These calculated values have been blurred a little, so none is exact

{"formula": "α-Al2O3", "case": "Si substituting for Al with substitutional C on the O site as its nearest neighbour", "xc": "approximate HSE06", "ε(+3/+2) above the valence band maximum [eV]": 2.24}